Learned estimates of DFT results for real and hypothetical materials (not first-principles results).

trigonal Bi2Ni2Al5Ti2ZrHf (P3, no. 143) by ML-r2SCAN → Fermi-level density of states 0.411 per eV per atom
hexagonal Bi3Ga3Zr19C6N6 (P-6m2, no. 187) by ML-r2SCAN → R(450 nm) 47.1 %
tetragonal FeTi3TaO10 (iron titanium tantalum oxide) (P4_32_12, no. 96) by ML-r2SCAN+U → D_calc 5.17 g/cm^3
triclinic NiCr3F8 (nickel chromium fluoride) (P1, no. 1) by ML-r2SCAN+U and HSE06 → largest longitudinal component of the piezoelectric stress tensor in any direction 0.21 C/m2
Cu2PtW (R-3m) by ML-r2SCAN → R(650 nm) 63.9 %
monoclinic IrCoY2B2As2 (P2/m, no. 10) by ML-r2SCAN → Poisson ratio 0.273
SrP2N4 (Cc) by ML-r2SCAN → maximum phonon frequency 1258 cm-1
rhombohedral Ba6Sc2W3O18 (barium scandium tungsten oxide) (R-3m, no. 166) by ML-r2SCAN → Debye temperature θD from the average phonon frequency 601 K
tetragonal V-W-Ni compound VW2Ni9 (P4/mmm, no. 123) by ML-r2SCAN → interband imaginary permittivity ε″ at 1 eV 43.9
monoclinic ordered Rb1.5K0.5NpSe3 (C2/m, no. 12), (0 1 0) surface by ML-r2SCAN+rVV10 → predicted surface gap 0.72 eV
FrH2PO2 (Aea2) by ML-r2SCAN+SOC → valence-band spin-splitting energy 0.58 meV
Rh3Zr3PdSb2 (P-62m) by ML-r2SCAN → elastic stiffness constant C44 63.3 GPa
monoclinic Sr2TeO4 (P2_1/c, no. 14) by ML-r2SCAN+U → maximum phonon gap 160 cm-1
tetragonal TiPt12Ge3 (titanium platinum germanide) (P4/mmm, no. 123) by ML-r2SCAN → lowest plasmon energy ħω_pl 21.0 eV
rhombohedral Sr3Mn4SiIr3O21 (R-3, no. 148) by ML-r2SCAN+U → predicted minimum direct band gap 0.40 eV
orthorhombic BeSeO4 (Cmcm, no. 63), (1 1 0) surface by ML-r2SCAN+U → occupied surface-state level above the bulk VBM 0.89 eV